| formula | space group | system | theory | result |
|---|---|---|---|---|
| CdSeO4 | Cmcm | at 300 K | ML-r²SCAN | κ_lat without phonon-isotope scattering 2.4 W/(m·K) |
| Zn3P4S | Pna21 | at 300 K | ML-r²SCAN | κ_lat without phonon-isotope scattering 18 W/(m·K) |
| NaNdTiO4 | I4mm | - | ML-r²SCAN | average lattice thermal conductivity κ_L at 300 K without isotope scattering (Boltzmann transport equation, r2SCAN) 3.2 W/(m·K) |
| In2CS | #122 | temperature: 300 K | ML-r²SCAN+rVV10 | κ_lat without phonon-isotope scattering 17 W/(m·K) |
| KY2Be2Cu7Se10 | #31 | - | ML-r²SCAN+rVV10 | average lattice thermal conductivity κ_L at 300 K without isotope scattering (Boltzmann transport equation, r2SCAN) 0.7 W/(m·K) |
| YKTeS | #160 | temperature: 300 | ML-r²SCAN | average lattice thermal conductivity κ_L at 300 K without isotope scattering (Boltzmann transport equation, r2SCAN) 3.2 W/(m·K) |
| barium gold aluminum oxide Ba3Au2Al2O5 | #199 | temperature: 300 | ML-r²SCAN | average lattice thermal conductivity κ_L at 300 K without isotope scattering (Boltzmann transport equation, r2SCAN) 0.9 W/(m·K) |
| Cu2MgSiSe2O2 | C2 | at 300 K | ML-r²SCAN | κ_lat without phonon-isotope scattering 2.4 W/(m·K) |
| Zn2SiGeP4 | #82 | temperature: 300 | ML-r²SCAN+rVV10 | average lattice thermal conductivity κ_L at 300 K without isotope scattering (Boltzmann transport equation, r2SCAN) 35 W/(m·K) |
| thallium lanthanum sulfide TlLaS2 | #157 | - | ML-r²SCAN+rVV10 | average lattice thermal conductivity κ_L at 300 K without isotope scattering (Boltzmann transport equation, r2SCAN) 1.4 W/(m·K) |
| K4B6Se5Sb6 | #146 | - | ML-r²SCAN | average lattice thermal conductivity κ_L at 300 K without isotope scattering (Boltzmann transport equation, r2SCAN) 0.4 W/(m·K) |
| silicon monophosphide | #190 | temperature: 300 | ML-r²SCAN | average lattice thermal conductivity κ_L at 300 K without isotope scattering (Boltzmann transport equation, r2SCAN) 62 W/(m·K) |